Output of a DFT surrogate for real and hypothetical materials (not simulated directly)

Cu₂GeO₈SiZn₂ in R3m, No. 160 was studied in ML-r2SCAN+U, where its effective mass (holes) equals 5.5 m0. F₅MgSb in P2₁/c, No. 14 was studied in ML-hybrid DFT (HSE06), where its estimated band gap equals 5.76 eV. Within ML-DFT (r2SCAN), the neutral point defect V_P in Be₄N₁₂P₆S in I4̄3m, No. 217 (phosphorus-rich environment) is found to have a formation energy of 9.32 eV. Co vacancy (v_Co) diffusion in Co₁₁V₄ in P1̄, No. 2 (path: the easiest) was studied in ML-r2SCAN on a learned potential's paths, where its migration barrier Em equals 1.21 eV.